These calculated values have been blurred a little, so none is exact

approximate HSE06 gives Lu on Hf's site next to W on Hf's site in monoclinic HfO2 a defect-pair binding energy for Lu_Hf(-1) + W_Hf(0) → Lu_Hf–W_Hf(-1) of -0.35 eV.
approximate HSE06 gives the first-neighbour pair formed by a single Cr interstitial and substitutional Al on the Si site in c-Si a binding energy (positive if they attract) (Fermi level at mid-gap) of 0.53 eV.
approximate HSE06 predicts that a single As atom replacing Si directly beside C at an interstitial site in 4H-SiC has a binding energy with the Fermi level at the valence band's top of -1.59 eV.
approximate HSE06 predicts that Al on Si's site next to interstitial F in alpha-quartz SiO2 (P3221) (remark: Al_Si–F_i can rearrange into a lower defect; F_i(+1) can rearrange into a lower defect; F_i can rearrange into a lower defect) has a fixed-charge binding energy (q = +1) of 1.11 eV.
approximate HSE06 gives C on the O sublattice directly beside a single Si atom replacing Zr in monoclinic ZrO2 a stabilization energy of the pair in C_O(-2) + Si_Zr(0) → C_O–Si_Zr(-2) of 0.94 eV.